Machine-learning estimates, not calculations

Task: estimate the ML-estimated hybrid DFT (HSE06) result for O on N's site next to O on N's site in wurtzite AlN (P63mc).
Answer: Eb (neutral pair from neutral constituents, positive means attraction) 1.51 eV

Task: estimate the ML-estimated hybrid DFT (HSE06) result for Ag on La's site next to interstitial F in hexagonal La2O3 (P-3m1).
Answer: Eb ((Ag_La-Fᵢ)⁰ formed from Ag_La⁰ + Fᵢ⁰, positive means attraction) 1.06 eV

Task: estimate the ML-hybrid DFT (HSE06) result for interstitial Ru diffusion in hexagonal MoS₂ (P6₃/mmc) (bulk 2H, +2 charge state).
Answer: migration barrier 1.32 eV

Q: What does ML-predicted hybrid DFT (HSE06) give for a defect pair of a K-on-Hf substitution and a Nb-on-Si substitution in zircon-type HfSiO₄?
A: The Eb ((K_Hf-Nb_Si)⁰ formed from K_Hf⁻ + Nb_Si⁺, positive means attraction) is 0.8 eV.

Q: What does estimated hybrid DFT (HSE06) give for a defect pair of substitutional O and Ni in an interstitial position in Si-I?
A: The Eb ((O_Si-Niᵢ)²⁺ formed from O_Si²⁺ + Niᵢ⁰, positive means attraction) is 0.46 eV.

Q: What does ML-predicted hybrid DFT (HSE06) give for a defect pair of Cu in an interstitial position and an O interstitial in ferroelectric orthorhombic HfO₂ (remark: shallow levels aren't counted)?
A: The trap level Et − Ev (0/-) is 2.74 eV.

Q: What does ML-hybrid DFT (HSE06) give for a defect pair of an Y-on-Ge substitution and C in an interstitial position in α-quartz GeO₂?
A: The Eb (Fermi level at the host's own trapped hole's level, positive means attraction) is 0.04 eV.

Task: estimate the ML-predicted hybrid DFT (HSE06) result for interstitial Si diffusion in cubic CdTe (F-43m) (zinc-blende, +4 charge state).
Answer: migration barrier 1.48 eV

Task: estimate the ML-estimated hybrid DFT (HSE06) result for Hf on Si's site next to a vacancy of N in β-Si3N4 (P63/m).
Answer: Eb ((Hf_Si-V_N)³⁻ formed from Hf_Si⁻ + V_N²⁻, positive means attraction) 2.28 eV

Q: What does ML-predicted hybrid DFT (HSE06) give for a defect pair of a P-on-Si substitution and Cu in an interstitial position in quartz (SiO₂) (P3₂21)?
A: The Eb ((P_Si-Cuᵢ)⁰ formed from P_Si⁺ + Cuᵢ⁻, positive means attraction) is 2.72 eV.

Q: What does estimated hybrid DFT (HSE06) give for a defect pair of a Se-on-Si substitution and O in an interstitial position in zinc-blende SiGe (ordered alloy) (remark: shallow levels aren't counted)?
A: The trap depth Ec − Et (+/0) is 0.44 eV.

Task: estimate the ML-predicted hybrid DFT (HSE06) result for Al on Si's site next to interstitial N in 4H-SiC (P63mc).
Answer: Eb (neutral pair from neutral constituents, positive means attraction) 1.83 eV

Task: estimate the ML-estimated DFT (r2SCAN) result for interstitial Cu diffusion in monoclinic Al₂O₃ (C2/m) (θ-phase, +2 charge state).
Answer: migration barrier 0.26 eV

Q: What does ML-estimated hybrid DFT (HSE06) give for interstitial Si diffusion in cubic AlAs (F-43m) (zinc-blende, neutral)?
A: The migration barrier is 1 eV.

Q: What does surrogate hybrid DFT (HSE06) give for a defect pair of a Ga-on-N antisite defect and Ni in an interstitial position in α-GaN?
A: The Eb (Fermi energy at the valence band edge, positive means attraction) is -1.97 eV.

Task: estimate the estimated hybrid DFT (HSE06) result for a defect pair of a Cl-on-O substitution and vanadium in an interstitial position in wurtzite ZnO.
Answer: Eb (neutral pair from neutral constituents, positive means attraction) -0.67 eV

Task: estimate the ML-predicted hybrid DFT (HSE06) result for a defect pair of N in an interstitial position and Ni in an interstitial position in periclase (MgO).
Answer: Eb (neutral pair from neutral constituents, positive means attraction) 2.22 eV

Q: What does ML-hybrid DFT (HSE06) give for a defect pair of a Br-on-O substitution and a Mg-on-Zr substitution in monoclinic HfZrO₄ (Pc) (ordered alloy)?
A: The Eb (Fermi energy at mid-gap, positive means attraction) is 1.2 eV.

Task: estimate the ML-estimated hybrid DFT (HSE06) result for a defect pair of a Cl-on-As substitution and Na in an interstitial position in CuAu-I ordered InGaAs₂ (P-4m2) (ordered alloy).
Answer: Eb (Fermi energy at the valence band edge, positive means attraction) -0.57 eV

Task: estimate the surrogate DFT (r2SCAN) result for interstitial Ru diffusion in cubic BN (F-43m) (zinc-blende, +2 charge state).
Answer: migration barrier 3.19 eV

Q: What does ML-DFT (r2SCAN) give for interstitial Hf diffusion in cubic GaAs (F-43m) (zinc-blende, +1 charge state)?
A: The migration barrier is 1.95 eV.

Task: estimate the surrogate hybrid DFT (HSE06) result for diffusion of the I_Te-V_Te complex in cubic ZnTe (F-43m) (zinc-blende, +1 charge state).
Answer: migration barrier 2.07 eV

Q: What does ML-hybrid DFT (HSE06) give for a defect pair of an As-on-P substitution and a Zn-on-In substitution in zinc-blende InP (F-43m)?
A: The Eb (Fermi energy at mid-gap, positive means attraction) is 0.06 eV.

Task: estimate the ML-predicted hybrid DFT (HSE06) result for a defect pair of a Lu-on-Zr substitution and a Zr interstitial in m-ZrO₂ (remark: shallow levels aren't counted).
Answer: trap level Et − Ev (+/0) 4.41 eV